Estimates, from a fitted model

For each compound: ML-estimated polycrystalline Young's modulus [GPa]; ML-estimated volume per atom [Å³ per atom]
Mn0.63Al0.37Ni3: 218 11.46
hexagonal Ti3Si0.82Ge0.18C2 [P6_3/mmc]: 331 12.03
Pt0.66Mn0.34C: 159 12.55
Sr2.7Ba0.3P2O8: 112 13.36
Ta0.3V0.7C: 484 9.82
Al0.72Ti0.08Co6.32W0.88: 266 11.56
Er5Zr3Co16As12: 196 14.76
LuNb4Te8: 89 26.0
DyPd2C: 131 15.31
AlAu: 118 16.86
Nb0.4S0.6: 149 17.72
Gd4MnBi2: 67 28.5
TaC0.705P0.235: 413 12.17
BeBi2Se4 [R-3m]: 45.5 25.6
TaC0.3976B0.5964: 505 11.30
Zr0.14W0.86C: 551 10.74